| Formula | Method | Remark | Predicted Tauc gap [eV] |
|---|---|---|---|
| a-(Ta$_{2}$O$_{5}$)$_{0.923}$(SiO$_{2}$)$_{0.077}$ | ML-r2SCAN with HSE06's shift | a learned potential made the glass; this method failed a lab check | 4.69 |
| a-Si$_{0.87}$Zr$_{0.13}$O$_{0.068}$N$_{1.288}$ | ML-r2SCAN with HSE06's shift | a learned potential made the glass; this method failed a lab check | 3.51 |
| a-Hf$_{0.55}$Zr$_{0.29}$Si$_{0.16}$O$_{1.825}$N$_{0.117}$ | ML-r2SCAN with HSE06's shift | a learned potential made the glass; this method failed a lab check | 4.59 |
| amorphous Ta91La9 oxide | ML-r2SCAN with HSE06's shift | a learned potential made the glass; this method failed a lab check | 4.70 |